Machine-learning estimates, not calculations

Compound  System  Functional  Remark  E(+1/0) − E_VBM [eV]
CuAu-type InGaAs2  B_Ga substitutional defect with a single Ni interstitial as its nearest neighbour, an ordered alloy  ML-predicted HSE06  shallow levels aren't counted  0.12